Estimated by a model fitted to DFT

crystal	functional	remark	work of separation [J/m²]
I4/mmm MoSi2(110) on I41/amd YSi2(103)	ML-r2SCAN+rVV10	-	2.3
tetragonal HfSiS(001)/tetragonal AgGaSe₂(101) stack	ML-r2SCAN+rVV10	this method failed a lab check: work of separation	0.3